Crystal & Space group & Theory & Remark & Estimated band gap [eV] \\
\hline
NdBa$_{2}$PaO$_{6}$ & R$\bar{3}$m & ML-G0W0 with spin-orbit coupling & 4f levels left out & 5.69 \\
Sr2AuScO6 & R-3m & ML-HSE06 & - & 3.41 \\
ZnCd$_{4}$Te$_{5}$ & I$\bar{4}$m2 & ML-DD-RSH-CAM with spin-orbit coupling & - & 1.73 \\
SnNb$_{2}$O$_{5}$ & C2/m & ML-HSE06 & - & 0.05 \\